{"formula": "melt-quenched amorphous Te0.79Ge0.21", "xc": "ML-r²SCAN+D3", "remark": "a learned potential made the glass", "predicted bandgap energy with band tails omitted [eV]": 0.92}
{"formula": "melt-quenched amorphous Te0.34As0.28Ge0.28Se0.1", "xc": "ML-r²SCAN+rVV10", "remark": "a learned potential made the glass", "density ρ [g/cm³]": 5.11}